Learned estimates of DFT results for real and hypothetical materials.

Hf(0001) on a GeO2(100) (rutile type) substrate by ML-r2SCAN+rVV10 with HSE06 band edges => electron barrier 0.17 eV
Hf2ZrRu (space group P4/mmm) by ML-r2SCAN meta-GGA => bulk modulus 133 GPa
Ti3InC (space group C2/m), (100) slab by ML-r2SCAN meta-GGA => surface energy 1.76 J/m2
TiNi2Ga/AlP(001) Schottky junction by ML-r2SCAN with HSE06 band edges (remark: this method failed a lab check) => electron barrier 0.54 eV
Cs2Zn2(TeO4)3 (space group P213) by ML-HSE06 hybrid DFT (remark: without LO-TO splitting) => highest zone-center phonon frequency 825 cm-1
amorphous Zr18La7Se75 by ML-r2SCAN meta-GGA (remark: a learned potential made the glass) => static dielectric constant 17.6
interface of Al0.6875In0.3125N with In0.1875Al0.5Ga0.3125N (substrate: Al0.5Ga0.5N(0001)) by ML-HSE06 with spin–orbit coupling (remark: this method failed a lab check) => electron barrier from the first layer into the second 0.25 eV
W2OF8 (space group P2/c) by ML-r2SCAN+U => mean electron effective mass 8.2 m_e
a-TiZrO4 on a 1L-MoSe2 substrate by ML-r2SCAN with hybrid band edges (remark: a learned potential made the glass; this method failed a lab check) => electron barrier 0.59 eV
Pt3Sb–a-ZrO2 interface by ML-r2SCAN meta-GGA (remark: a learned potential made the glass; this method failed a lab check) => effective work function 4.85 eV
LiCa2SiO4F (space group P2_1/m) by ML-r2SCAN meta-GGA => electronic permittivity 2.82
Fe2CP (space group P-6m2) by ML-r2SCAN meta-GGA => plasma frequency 3.02 eV